crystal	symmetry	case	theory	remark	result
Ti (titanium)	P63/mmc, hexagonal	dilute Ag impurity	ML-r2SCAN	-	impurity solution energy relative to its pure element 0.43 eV
Al(111) on top of K-terminated KMgF3(001)	-	-	ML-r2SCAN+rVV10 with HSE06 band edges	-	Schottky barrier to the conduction band 3.66 eV
Ca/ZnO(0001) interface	-	-	ML-r2SCAN with HSE06 band edges	this method failed a lab check	Schottky barrier to the conduction band -0.03 eV
Co1 Cu12 Ga3	Imma, orthorhombic	-	ML-r2SCAN	-	ħω_p 5.10 eV
As3 In2 K3	Cmce, orthorhombic	-	ML-r2SCAN+rVV10	-	CBM effective mass 0.146 mₑ
interface between NbTa and a-ZrO2	-	-	ML-r2SCAN	a learned potential made the glass; this method failed a lab check	effective work function (EWF) 3.92 eV
As3 Ca5 F1	Pmma, orthorhombic	at a temperature of 300 K	ML-r2SCAN+rVV10	-	lattice thermal conductivity κ_pure of isotopically pure material 1.63 W m⁻¹ K⁻¹
B2 Dy5 F9 O6	C2/c, monoclinic	-	ML-r2SCAN	-	CBM effective mass 1.46 mₑ